Rough figures, taken from calculations and perturbed at random

Calculations on Ca replacing an Al atom paired with S in place of one N atom in w-AlN with approximate HSE06 yield a E(+1/0) − E_VBM of 1.02 eV. With approximate HSE06, we obtain for substitutional niobium on the zirconium sublattice paired with scandium in place of one zirconium atom in monoclinic ZrO2 a ε(0/-1) referenced to the valence band edge of 3.83 eV. With approximate HSE06, we obtain for the O vacancy with the O vacancy as its nearest neighbour in HfO2 (space group Pca21) a location of ε(0/-2) above the valence band edge of 5.38 eV. With approximate HSE06, we obtain for a complex of a C atom occupying a Si site and a C atom occupying a Si site in 3C-SiC (space group F-43m) a ε(+1/0) above the valence band maximum of 0.47 eV. Calculations on a vacant In site beside Ga at an In site in bixbyite In2O3 with approximate HSE06 yield a 0/-1 level, VBM-referenced of 2.08 eV. Calculations on a complex of N at an O site and a H_i interstitial in rhombohedral LaAlO3 with approximate HSE06 yield a (+5/+4) level measured from the valence band maximum of 0.48 eV. Calculations on a vacancy on the B sublattice directly beside Be on the B sublattice in cubic BAs (space group F-43m) with approximate HSE06 yield a location of ε(-2/-3) above the valence band edge of 1.11 eV. With approximate HSE06, we obtain for carbon at an oxygen site next to an extra, interstitial copper atom in α-quartz SiO2 (remark: the host may rearrange around C_O–Cu_i(-3); C_O–Cu_i(-3) may not be converged) a -1/-3 charge-state transition energy above the VBM of 7.84 eV. Calculations on one Sr atom in place of a host La atom immediately neighbouring one Sr atom in place of a host La atom in hexagonal La2O3 with approximate HSE06 (remark: the host may rearrange around Sr_La–Sr_La(+1); a lower state of Sr_La–Sr_La(+1) may be missing; the host may rearrange around Sr_La–Sr_La(0)) yield an energy of the +1/0 transition above the valence band top of 0.26 eV. With approximate HSE06, we obtain for interstitial Li and Zn at a site normally held by Ga side by side in β-Ga2O3 (space group C2/m) a +1/0 level, VBM-referenced of 0.88 eV. Calculations on P on Si's site next to a vacancy of Si in silicon with approximate HSE06 yield a transition level above valence band (+1/0) of 0.22 eV. Calculations on the first-neighbour pair formed by one Cl atom in place of a host O atom and one Hf atom in place of a host Al atom in α-Al2O3 with approximate HSE06 (remark: the host may rearrange around Cl_O–Hf_Al(-2); the host may rearrange around Cl_O–Hf_Al(-3); some electrons of Cl_O–Hf_Al(-3) may be the host's own; a lower state of Cl_O–Hf_Al(-3) may be missing) yield a -2/-3 level, VBM-referenced of 7.92 eV. Calculations on aluminum at a carbon site paired with a carbon interstitial in diamond with approximate HSE06 (remark: Al_C–C_i(+2) has rearranged away from the named sites) yield a position of the +2/0 level above the VBM of 1.96 eV. With approximate HSE06, we obtain for an oxygen atom occupying an arsenic site next to a missing arsenic atom in zinc-blende GaAs (space group F-43m) (remark: the host may rearrange around O_As–v_As(0); O_As–v_As(-2) can rearrange into a lower defect; the host may rearrange around O_As–v_As(-2); O_As–v_As can rearrange into a lower defect) a ε(0/-2) − E_V of 1.21 eV. Calculations on a complex of a single Ta atom replacing Hf and the Hf vacancy at nearest-neighbour separation in HfZrO4 (space group Pc) (an ordered alloy) with approximate HSE06 (remark: Ta_Hf–v_Hf(-4) may not be converged; Ta_Hf–v_Hf(-5) may not be converged) yield a -4/-5 level relative to the VBM of 5.67 eV. With approximate HSE06, we obtain for a vacancy on the O sublattice as a nearest neighbour of one H atom in an interstitial position in ZrSiO4 (space group I41/amd) a transition level above valence band (-1/-2) of 5.08 eV.